formula, space group, case, theory, result
CaAl9TiO15(BO3), P63/m, (12-30) surface, ML-r2SCAN, ionization energy 6.44 eV
"Fdd2 PdF4(100) on P21 HfZrO4(10-2) [ferroelectric hafnia (210)], fit 2", -, -, ML-r2SCAN+rVV10 with HSE06 band edges, valence offset (film less substrate) -0.95 eV